Estimates, from a fitted model

# ML-estimated fundamental gap [eV]; ML-estimated atomic volume [Å³]; ML-estimated highest optical phonon frequency [cm-1]
Al1.7Ga0.3O3 is 7.98 8.84 810
Zn0.999Tm0.001O is 3.28 12.05 550
Cd0.15Zn0.85Ga2Se4 is 2.42 24.0 260
Cd6Cs4HgS9 is 2.81 28.4 330
CaSbO2Br is 3.59 19.64 630
PbBi0.6Sb1.4Te4 is 0.22 32.4 150
LiZnV7O19 is 2.06 12.38 1000
In0.6Ga0.4P is 1.84 23.2 360